amorphous P77Nb23 oxide by ML-r2SCAN+rVV10 (remark: a learned potential made the glass) -> modulus of elasticity in tension 58 GPa
a-Ge–S (12 at.% Ge and 88 at.% S) by ML-r2SCAN (remark: a learned potential made the glass) -> static dielectric constant ε0 4.9
NiAl (110) [Pm-3m]/TlBiTe2 (0001) [R-3m] interface by ML-r2SCAN+rVV10 with HSE06 band edges (remark: this method failed a lab check) -> n-type Schottky barrier -0.3 eV
ZrC (100)–single-layer Bi2Te3 interface by ML-r2SCAN+rVV10 -> Wad (unrelaxed) 0.5 J m-2
amorphous Si68Ni25W7 oxide by ML-r2SCAN+rVV10 (remark: a learned potential made the glass) -> modulus of elasticity in tension 61 GPa
Na2Li2MgCl6 in C2/m by ML-r2SCAN+rVV10 -> predicted energy gap 6.3 eV
HfFeP in Pnma by ML-r2SCAN -> free-carrier plasma frequency 2.0 eV
Ag2MgSiS4 in I-4, antisite Si on the Mg sublattice by ML-HSE06 (remark: further charges may be stable) -> donor level (+1/0) above Ev 1.6 eV